Output of a DFT surrogate for known or invented materials:

Formula & Symmetry & Functional & K$_0$ [GPa] \\
\hline
Cl$_5$F$_7$RuSnZn & C2/c & ML-r2SCAN+rVV10 & 18.7 \\
Al$_2$Fe$_9$Pd & Pnma & ML-r2SCAN+rVV10 & 160 \\